Machine-learning estimates, not calculations

Fm-3m LaP(100) on Fm-3m CoO(100)
functional: ML-r2SCAN+rVV10
work of separation: 1.02 J m-2

bcc W(100)/orthorhombic SrSnO3(001)
functional: ML-r2SCAN+rVV10
remark: this method failed a lab check: work of separation
work of separation: 3.64 J m-2

β-W(110)/cubic ScAl3(110)
functional: ML-r2SCAN+rVV10
work of separation: 4.18 J m-2

Cd(0001) on RuB2(210) (ruthenium diboride structure)
functional: ML-r2SCAN+rVV10
remark: this method has passed no lab check, and failed one on pairs that react
work of separation: 1.92 J m-2

Cc Cu2GeSe3(010) on Pm-3m Ca3SnO(110)
functional: ML-r2SCAN+rVV10
work of separation: 1.53 J m-2

W(110)/LaScO3(010) interface
functional: ML-r2SCAN+rVV10
remark: this method failed a lab check: a work of adhesion's change between two substrates
work of separation: 1.67 J m-2

cubic TaN(100)/cubic SiGe(110)
functional: ML-r2SCAN+rVV10
remark: this method failed a lab check: work of separation
work of separation: 1.98 J m-2

C2/m Nb2Se(001) on P21/m TiS3(101)
functional: ML-r2SCAN+rVV10
remark: this method failed a lab check: work of separation
work of separation: 0.72 J m-2

cubic LaSe(100)/orthorhombic YGe(111)
functional: ML-r2SCAN+rVV10
work of separation: 1.03 J m-2

cubic MgAu(110)/cubic Pd16S7(110)
functional: ML-r2SCAN+rVV10
work of separation: 2.46 J m-2

Pm-3m BaSnO3(100) on P21/c XeF3(11-1)
functional: ML-r2SCAN+rVV10
work of separation: 0.83 J m-2

cubic Xe(111)/rhombohedral NaInS2(10-14)
functional: ML-r2SCAN+rVV10
work of separation: 0.18 J m-2

tetragonal Y2Ge2O7(100)/rhombohedral CuAlO2(01-12)
functional: ML-r2SCAN+rVV10
work of separation: 0.97 J m-2

hexagonal Mo2GaC(10-12)/tetragonal AgYTe2(100)
functional: ML-r2SCAN+rVV10
remark: this method failed a lab check: work of separation
work of separation: 1.09 J m-2

bcc Li(111)/TiSi2(001) [Fddd]
functional: ML-r2SCAN+rVV10
work of separation: 1.75 J m-2

tetragonal BPO4(100)/rhombohedral KErTe2(10-14)
functional: ML-r2SCAN+rVV10
work of separation: 0.49 J m-2